Predictions of a model fitted to DFT for materials that may not exist (not first-principles results):

## LiBaFeF6 (P212121), at 300 K
ML-r²SCAN+U results
median τ of heat-carrying phonons: 4.6 ps

## Dy7P7H14C17O22 (Pnma), at 300 K
ML-r²SCAN+U results
median τ of heat-carrying phonons: 10.6 ps

## MoGa₂PtO₆ (R3, No. 146), calculated at 300 K
ML-r²SCAN+U results
median τ of heat-carrying phonons: 14.2 ps

## Sr₄RuO₆ (R3̄c, No. 167), calculated at 300 K
ML-DFT-r2SCAN results
median τ of heat-carrying phonons: 7.3 ps